Surrogate-model predictions

| Formula | Theory | Remark | Work of separation [J/m2] |
|---|---|---|---|
| hexagonal YCu5(10-10) with an α-W(110) overlayer | surrogate r²SCAN+rVV10 | - | 3.48 |
| cubic MgAg(100) with a CaCu5-type ThIr5(10-10) overlayer | surrogate r²SCAN+rVV10 | - | 3.68 |
| Ga(010)–TaSi2(0001) (C40 type) interface | surrogate r²SCAN+rVV10 | this method has passed no lab check, and failed one on pairs that react | 2.51 |
| cubic InAs(110) with an A15 Nb3Au(110) overlayer | surrogate r²SCAN+rVV10 | this method failed a lab check: work of separation | 2.72 |
| cubic BaZrO3(110) with a rhombohedral B(11-20) overlayer | surrogate r²SCAN+rVV10 | - | 1.72 |
| Mg(0001)–Ta-ended TaN(10−12) (tungsten carbide structure) interface | surrogate r²SCAN+rVV10 | this method has passed no lab check, and failed one on pairs that react | 2.43 |
| fcc Rh(111) with a tetragonal CrO2(101) overlayer | surrogate r²SCAN+rVV10 | - | 2.47 |
| F-43m GaSb(100) on I4/mcm SrS2(112) | surrogate r²SCAN+rVV10 | - | 0.67 |
| rock-salt NiO(100) with a cubic HfPdSn(110) overlayer | surrogate r²SCAN+rVV10 | - | 1.35 |
| rhombohedral Al2O3(0001) with a trigonal Sc2C(0001) overlayer | surrogate r²SCAN+rVV10 | this method failed a lab check: work of separation | 1.91 |
| bct Pa(101) with a cubic NbN(100) overlayer | surrogate r²SCAN+rVV10 | - | 3.61 |
| cubic BaS(100) with a tetragonal MgF2(100) overlayer | surrogate r²SCAN+rVV10 | - | 0.63 |
| rhombohedral RbTbS2(10-14) with a trigonal SnSe2(0001) overlayer | surrogate r²SCAN+rVV10 | - | 0.28 |
| cubic Laves phase YPt2(110) with a cubic SrHg(110) overlayer | surrogate r²SCAN+rVV10 | - | 2.42 |
| cubic CaS(100) with a hexagonal GdInO3(10-10) overlayer | surrogate r²SCAN+rVV10 | - | 0.77 |
| Fm-3m K2Te(110) on I-42m Cu2CdSnS4(001) | surrogate r²SCAN+rVV10 | - | 0.61 |